Values estimated by a neural network (not calculations).

ML-r2SCAN+rVV10 run on rhombohedral Rh3TlPbS2 [#166] finished: heat of formation = -0.46 eV/atom